1. Y3ScRh4 [P4/mmm, no. 123]: ML-r2SCAN shear modulus 41.4 GPa